| formula | functional | remark | zero-frequency dielectric constant |
|---|---|---|---|
| amorphous Ti63Ni26La11 oxide | ML-r2SCAN | a learned potential made the glass | 26.3 |